Estimated by a model fitted to DFT

| Formula | Theory | Remark | Work of separation [J m-2] |
|---|---|---|---|
| CuPd(110) on top of KBr(110) | surrogate r²SCAN+rVV10 | this method failed a lab check: a work of adhesion's change between two substrates | 0.64 |